# Approximate values from a learned model for real and hypothetical materials (not simulated directly)

[ML-r²SCAN, from the Fermi surface] EuNi2Ga3 (space group #63): ⟨ωp⟩ = 2.76 eV